Ga₀.₇₅In₀.₂₅Sb/Al₀.₇₅In₀.₂₅P heterojunction, pseudomorphic on InP(001); ML-HSE06 + spin-orbit coupling (remark: this method failed a lab check); valence band step from In₀.₂₅Al₀.₇₅P to In₀.₂₅Ga₀.₇₅Sb: 1.50 eV
Ba2SnSe3F2 (Pnma); ML-r2SCAN meta-GGA; κL (avg., isotopically pure, 300 K, r2SCAN-BTE): 1.72 W/(m·K)
SnO monolayer/HfSiS interface; ML-r2SCAN+rVV10; work of separation without relaxation: 0.25 J m⁻²
P2₁/c ZrO₂(110) covered by P6₃22 Ni₃N(0001); ML-r2SCAN+rVV10 (remark: this method failed a lab check); separation work: 1.70 J m⁻²